Estimated by a model fitted to DFT

estimated r2SCAN+rVV10 run on VRh₃(100) [Pm3̄m] deposited on Cu(111) [Fm3̄m] finished: work of separation = 4.06 J m⁻²
estimated r2SCAN+rVV10 run on Ta₂GaC(0001) [P6₃/mmc] deposited on Hf₂Ge(112) [I4/mcm] finished: work of separation = 4.45 J m⁻²
estimated r2SCAN+rVV10 run on P3221 SiO2(10-11) on Pm-3m Ca3BiN(110) finished: work of separation = 2.11 J m⁻²
estimated r2SCAN+rVV10 run on Nb₂Se₉(010) [P1̄] deposited on InN(112̄0) [P6₃mc] finished: work of separation = 1.01 J m⁻²
estimated r2SCAN+rVV10 run on P-421m BaS3(100) on Fm-3m KBr(100) finished: work of separation = 0.23 J m⁻²
estimated r2SCAN+rVV10 run on ZrTe(101̄0) [P6̄m2] deposited on LaSb₅O₁₂(101̄4) [R3̄m] (remark: this method failed a lab check: work of separation) finished: work of separation = 0.29 J m⁻²
estimated r2SCAN+rVV10 run on TaN(112̄0) [P6̄m2] deposited on V₃Sb(110) [Pm3̄n] finished: work of separation = 5.3 J m⁻²
estimated r2SCAN+rVV10 run on Sn-terminated Zr₂SnC(0001)/Cd(0001) interface (remark: this method has passed no lab check, and failed one on pairs that react) finished: work of separation = 1.3 J m⁻²
estimated r2SCAN+rVV10 run on B-terminated HfB₂(0001)/Pt(001) interface (remark: this method has passed no lab check, and failed one on pairs that react) finished: work of separation = 4.96 J m⁻²
estimated r2SCAN+rVV10 run on LaNi₂(100) [Fd3̄m] deposited on Ru₂Si(010) [Pnma] finished: work of separation = 3.56 J m⁻²
estimated r2SCAN+rVV10 run on Y(0001) on N-ended Ti3AlN(001) (antiperovskite structure) (remark: this method has passed no lab check, and failed one on pairs that react) finished: work of separation = 2.51 J m⁻²
estimated r2SCAN+rVV10 run on Fd-3m MgIn2S4(100) on R-3m NaTmS2(10-14) finished: work of separation = 0.59 J m⁻²